Estimates from a network trained on simulations for real and hypothetical materials:

Calculations on Ta4Bi8Y3HoO28 (P2/m, no. 10) with ML-r2SCANh yield an enthalpy of formation of -2.49 eV per atom.
With ML-HSE06+SOC, we obtain for the junction between In0.625Ga0.375As0.9375P0.0625 and In0.0625Ga0.9375P0.25Sb0.75, (001) orientation, at the in-plane lattice constant of InP (remark: this method failed a lab check) a conduction-band edge of the second layer above that of the first layer of 0.73 eV.